Formula	Space group	System	Functional	Remark	Result
Nd7TiSb21Pt8	Amm2	-	ML-PBEsol + spin-orbit coupling	-	bulk resistivity at room temperature 53 micro-ohm cm
rhombohedral Y3Pt7Si2	R-3m, #166	-	ML-r2SCAN	-	bulk resistivity at room temperature 39.7 micro-ohm cm
cubic ZrAuAg	F-43m, #216	-	ML-r2SCAN	without LO-TO splitting	top zone-centre optical mode 164 cm⁻¹
Ti2Ag	I4/mmm	(001) surface	ML-r2SCAN	-	E_ads of H2O (r2SCAN) -0.82 eV
glassy Y2O3–WO3 (39.9 mol% Y2O3, 60.1 mol% WO3)	-	-	ML-r2SCAN+rVV10	a learned potential made the glass	tensile modulus 72 GPa
monoclinic SrAlSiN3	P2_1, #4	-	ML-r2SCAN	-	estimated band gap E_g 3.82 eV
trigonal TiNbHgB3	P-3m1, #164	-	ML-r2SCAN	-	E_form -0.74 eV/atom
boron suboxide (01-12) (R-3m)/tungsten trioxide (001) (P4/nmm)	-	-	ML-r2SCAN+rVV10	this method failed a lab check	work of separation (WoS) 1.86 J/m^2
junction between Ge0.9375Sn0.0625 and Si0.5Ge0.5 on a (110) Ge substrate	-	-	ML-HSE06 + spin-orbit coupling	this method failed a lab check	band offset CBM(Si0.5Ge0.5) − CBM(Ge0.9375Sn0.0625) -0.05 eV
Pb7Mn2Si6O21	Pm	(001) surface, from the bulk band edges	ML-r2SCAN	-	VBM depth below vacuum 4.84 eV
monoclinic KFeAl4O8	P2/m, #10	(001) face	ML-r2SCAN+U	-	VBM depth below vacuum 3.47 eV
NO2F	Cmcm	-	ML-r2SCAN+rVV10	-	E_form -0.43 eV/atom